Crystal, Symmetry, Method, Phonon-limited resistivity at 300 K [μΩ cm]
tetragonal NbNiBC, P4/nmm, ML-r²SCAN, 27
tetragonal Hf8Ga4Si3Ag, P4/mbm, ML-GGA-PBEsol, 62
monoclinic Zn-Cr-Ni-Pd compound Zn5Cr3Ni8Pd6, C2/m, ML-r²SCAN, 45
tetragonal Ba7Al3Si9Ge4, I4mm, ML-r²SCAN, 104
hexagonal lanthanum platinum arsenide LaPtAs, P6_3/mmc, ML-r²SCAN, 67
monoclinic Al6SiMg5, C2/m, ML-r²SCAN, 7
orthorhombic hafnium thallium silicide Hf3Tl3Si32, Pmc2_1, ML-r²SCAN, 57
YCa3, P63/mmc, ML-GGA-PBEsol, 45
monoclinic yttrium copper silicide YCu11Si, C2/m, ML-r²SCAN, 11
tetragonal lanthanum iron silicide LaFe2Si2, I4/mmm, ML-GGA-PBEsol, 31
orthorhombic Hf-Ir-Ga compound Hf2Ir3Ga5, Cmc2_1, ML-r²SCAN, 69
Ga7Ge2, P63/m, ML-r²SCAN, 18
tetragonal Na-Ag-In compound NaAg5In, I-4m2, ML-PBEsol with spin–orbit coupling, 8
hexagonal Mn2NbGeTe3Se3, P6_3/mmc, ML-PBEsol with spin–orbit coupling, 159
orthorhombic Fe2Co6SiGe4S3, Fmmm, ML-r²SCAN, 35
orthorhombic K-La-Zn-Au compound KLaZn8Au2, Pmmm, ML-r²SCAN, 33
Y2ON, R-3m, ML-GGA-PBEsol, 13
monoclinic yttrium arsenide Y7As4, C2/m, ML-GGA-PBEsol, 118
monoclinic La3ZnBW, Cm, ML-r²SCAN, 142
Y8Sb3As2P3, P-62m, ML-r²SCAN, 40
tetragonal scandium cobalt ruthenium silicide ScCoRuSi2, P4/mmm, ML-PBEsol with spin–orbit coupling, 21
hexagonal CoGe (cobalt monogermanide), P-62m, ML-GGA-PBEsol, 8
LaRhSi, I41md, ML-r²SCAN, 90
orthorhombic Cr3GeS2, Immm, ML-r²SCAN, 65
PtSi, Fddd, ML-r²SCAN, 33
hexagonal La-Y-Pt-In compound LaYPt4In2, P-6m2, ML-PBEsol with spin–orbit coupling, 25
hexagonal Sr-Ni-Au compound Sr2Ni2Au15, P6_3/mmc, ML-r²SCAN, 19
hexagonal Na-V-Ga compound NaV6Ga6, P6/mmm, ML-PBEsol with spin–orbit coupling, 58
orthorhombic BaY2S2Ge2, Immm, ML-r²SCAN, 47
tetragonal europium cobalt silicide EuCo2Si2, I4/mmm, ML-GGA-PBEsol, 15
orthorhombic Ni-Pt compound NiPt, Cmm2, ML-GGA-PBEsol, 8
tetragonal Ba-Cu-Ir compound BaCu9Ir4, I4/mcm, ML-r²SCAN, 28